ordered Ge0.75Sn0.25O2 in P63/mmc, oxygen vacancy defect | ML-hybrid DFT (HSE06) (remark: further charges may be stable) | (−/0) charge transition level above the VBM: 3.73 eV
P21/m TaS3(10-2) on Fm-3m LiH(100), fit 2 | ML-r2SCAN+rVV10 (remark: this method failed a lab check) | work of separation: 0.25 J m⁻²